ML estimates (not calculations).

LaSiTe₂Se (#15), V_{Te} migration, ion charge: -2, path: the easiest
functional: ML-HSE06 on a learned potential's paths
activation energy for migration: 1.1 eV

barium copper yttrium sulfide BaCuYS₃ (#63), V_{Cu} migration, ion charge: 1, path: the easiest
functional: ML-HSE06 on a learned potential's paths
activation energy for migration: 1.8 eV